{"compound": "Bi₂Ag₂Fr₃Cs", "space_group": "Pm, #6", "method": "ML-r2SCAN+rVV10", "energy of formation including the spin-orbit interaction [eV atom⁻¹]": -0.36}
{"compound": "ordered Ti₀.₂₅Zr₀.₇₅O₂", "space_group": "I-42m, #121", "system": "interstitial H (Hᵢ)", "method": "ML-r2SCAN, against HSE06's band edges", "deepest defect transition level, from the nearer of the VBM and CBM [eV]": 1.07}
{"compound": "Ga₂La₄NiDy", "space_group": "P4/mmm, #123", "method": "ML-r2SCAN", "R(633 nm) [%]": 58.4}
{"compound": "NiRhTi₂", "space_group": "P4/mmm, #123", "method": "ML-r2SCAN", "logarithmic derivative of the magnetic moment with respect to volume": 3.19}